Estimates, from a fitted model

For each compound: ML-estimated Debye temperature [K]; ML-estimated Young's modulus [gigapascals]; ML-estimated formation enthalpy [eV atom⁻¹]; ML-estimated volume per atom [Å³ per atom]; ML-estimated melting point [K]
Ce3PtGe2: 212 80 -1.0 25.8 1600
Mg3Mo2(GeO4)3: 520 160 -2.3 11.11 1700
Pmmn BaMn2Pb: 183 53 -0.20 26.8 1200
LaSnPd: 239 100 -1.0 23.9 1600
Tb3Na4Ge4: 275 77 -0.57 23.6 1400
Ta0.04Nb0.76CoSb: 369 190 -0.36 17.86 1600
Mg0.3Sn0.7: 203 49 -0.12 26.4 640
P4/mmm TaRh: 320 250 -0.48 15.37 2600
Ce4Zn3: 176 49 -0.28 27.2 890
Ba12SnH4O18: 265 71 -2.5 17.34 1600
Zr6Rh7Ge16: 354 190 -0.73 16.49 1600
Ga16Pr2Pt4Sr3: 271 100 -0.67 19.60 1300
PrAl2Pt2C: 310 170 -0.9 16.28 2000
BaCd2: 153 35 -0.32 31.3 890
ScGe3S: 321 120 -0.69 19.07 1200
Ca2Ge6TePt3: 227 77 -0.65 20.1 1300